Surrogate-model predictions for known or invented materials

calcium phosphide (Ca3P2) (space group P-3m1) | ML-DD-RSH-CAM with spin-orbit coupling | estimated energy band gap: 2.19 eV
MoHg3Mg8SbTe11 (space group P1) | ML-hybrid DFT (HSE06) | estimated energy band gap: 0.93 eV
ReCrMnLi9O10 (space group P21/c) | ML-hybrid DFT (HSE06) | estimated energy band gap: 2.07 eV
molybdenum oxytribromide (MoOBr3) (space group P-421m) | ML-hybrid DFT (HSE06) | estimated energy band gap: 1.85 eV